Values estimated by a neural network for real and hypothetical materials

We ran ML-r²SCAN+rVV10 with HSE06 band edges on Fm-3m PbSe(110) on P-3m1 HfSe2(0001) and found that its conduction offset (film less substrate) is 0.2 eV.
We ran ML-r²SCAN on monoclinic Zn4Ca5 (C2/m, monoclinic) and found that its Debye temperature is 196 K.
When ScIr3B4 (P63/m) is calculated with ML-r²SCAN, the rms Fermi velocity is 3.8 ×10⁵ m/s.
When tetragonal Ta3Ir4Sc (P4/mmm, tetragonal) is calculated with ML-r²SCAN, the Young's modulus is 271 GPa.
We ran ML-r²SCAN+rVV10 shifted to the HSE06 gap on monoclinic Mn10F10AuClAs2S2 (C2/c, monoclinic) and found that its direct absorption at 589 nm is 0 per μm.
We ran ML-r²SCAN shifted to the HSE06 gap on orthorhombic Ti2AgLa5Se7S5 (Pnma, orthorhombic) and found that its onset of direct absorption at 1 per μm is 1.7 eV.
When Y3Pd4Al2 (C2/m) is calculated with ML-r²SCAN, the states at Fermi level is 0.58 per eV per atom.
When hexagonal SnNaP (P63mc, hexagonal) is calculated with ML-r²SCAN+rVV10 and r²SCAN, the hole polaron binding is 21 meV.
When cubic TiPtZn2O6 (Fm-3m, cubic) is calculated with ML-r²SCAN, the predicted gap slope with log volume is -3.3 eV.
When the (111) facet of monoclinic Sc2Ag2GeS6 (C2/m, monoclinic) (from the bulk band edges) is calculated with ML-r²SCAN, the electron affinity is 5.0 eV.
When orthorhombic Al2BaTe2S2 (Cccm, orthorhombic) is calculated with ML-r²SCAN+rVV10, the highest phonon frequency is 476 cm-1.
We ran ML-r²SCAN+rVV10 on Pt (110)/InGaSb2 (100) [zincblende (110)] and found that its shortest distance across is 2.5 Å.